Estimated by a model fitted to DFT

According to surrogate HSE, a Ge–vacancy defect pair (Ge_W–V_W) in 2H-tungsten diselenide has a binding energy of the complex (Ge_W (q = -1) + V_W (q = -1) → (Ge_W-V_W) (q = -2), energy released on pairing) of 0.41 eV. According to ML-estimated HSE, migration of the Y_Zn–V_Zn pair in wurtzite zinc oxide in P63mc (singly negative) has a migration barrier of 1.37 eV. According to ML-predicted HSE, Nb on Ga's site next to Sb on Ga's site in zinc-blende GaAs in F-43m has a binding energy of the complex (Nb_Ga (q = +1) + Sb_Ga (q = +2) → (Nb_Ga-Sb_Ga) (q = +3), energy released on pairing) of -0.47 eV. At the ML-HSE level, an I–S defect pair (I_O–S_O) in baddeleyite-type hafnium oxide shows a binding energy of the complex (I_O (q = +1) + S_O (q = +4) → (I_O-S_O) (q = +5), energy released on pairing) of 0.38 eV. At the surrogate HSE level, a C–F defect pair (C_P–F_P) in zinc-blende indium phosphide (remark: shallow levels aren't counted) shows a (0/-1) defect level above the top of the valence band of 1.22 eV. According to ML-predicted HSE, a B–Mg defect pair (B_Ti–Mg_Ti) in rutile (titanium dioxide) has a binding energy of the complex (B_Ti (q = 0) + Mg_Ti (q = 0) → (B_Ti-Mg_Ti) (q = 0), energy released on pairing) of 0.9 eV. According to ML-predicted HSE, an As–Y defect pair (As_La–Y_La) in A-type lanthanum oxide (remark: shallow levels aren't counted) has a (-2/-4) defect level above the top of the valence band of 4.46 eV. At the ML-r²SCAN level, migration of the Cu_Zn–V_Zn pair in zinc-blende ZnSe in F-43m (doubly negative) shows a migration barrier of 1.35 eV.